Calculated results with some random noise added

approximate DFT-HSE06 run on monoclinic hafnia, Ca-for-Hf substitution adjacent to a N-for-O substitution (Ca_Hf–N_O) (remark: the host may rearrange around Ca_Hf–N_O(+5); Ca_Hf–N_O(+5) may not be converged; the host may rearrange around Ca_Hf(0); N_O(+5) may not be converged) finished: binding energy E_b (positive = bound) for Ca_Hf⁰ + N_O⁵⁺ -> (Ca_Hf-N_O)⁵⁺ = 1.52 eV